Estimated by a model fitted to DFT

According to ML-predicted r2SCAN+rVV10, GaPO4 (10-12) [P3121] on GeO2 (10-11) [P3121] has a work of separation of 1.68 J/m².